# Estimates from a network trained on simulations

Task: estimate the ML-r²SCAN+rVV10 result for amorphous Si94Se6 oxide (remark: a learned potential made the glass).
Answer: density 2.32 g/cm³

Task: estimate the ML-r²SCAN+rVV10 result for Ge13Se17Si25Te45 glass (remark: a learned potential made the glass).
Answer: density 4.32 g/cm³

Task: estimate the ML-r²SCAN+rVV10 result for As6B82Sb12 glass (remark: a learned potential made the glass).
Answer: density 4.91 g/cm³

Task: estimate the ML-r²SCAN result for amorphous Co37B22Pb41 (remark: a learned potential made the glass).
Answer: density 9.32 g/cm³

Q: What does ML-r²SCAN+rVV10 give for As22P32Se46 glass (remark: a learned potential made the glass)?
A: The density is 3.92 g/cm³.

Task: estimate the ML-r²SCAN+rVV10 result for As4S4Se92 glass (remark: a learned potential made the glass).
Answer: density 4.11 g/cm³

Q: What does ML-r²SCAN+rVV10 give for amorphous Al83Na17 oxide (remark: a learned potential made the glass)?
A: The density is 2.91 g/cm³.

Task: estimate the ML-r²SCAN+rVV10 result for Ti0.37Sr0.23Hf0.21Al0.19O1.675 glass (remark: a learned potential made the glass).
Answer: density 5.11 g/cm³